Estimated by a model fitted to DFT

[ML-predicted r2SCAN+rVV10] hexagonal MoSe2(0001) with a rhombohedral MoB2(10-14) overlayer (remark: this method failed a lab check: work of separation): work per unit area to separate the interface into two free surfaces = 0.74 J m-2
[ML-predicted r2SCAN+rVV10] hexagonal CuAlO2(11-20) with a hexagonal Ru(0001) overlayer (remark: this method failed a lab check: work of separation): work per unit area to separate the interface into two free surfaces = 1.84 J m-2